According to ML-DFT-r2SCAN, Ta12V8Sn5P5N10 (P-1) has a universal anisotropic index of 0.59. According to ML-DFT-r2SCAN, CaLa7Fe8Sn8 (I-42m) has a universal anisotropic index of 0.242. According to ML-DFT-r2SCAN, Ba2In (P4/mmm) has a universal anisotropic index of 0.54. At the ML-DFT-r2SCAN level, Mg2In (P4/mmm) shows a universal anisotropic index of 0.42.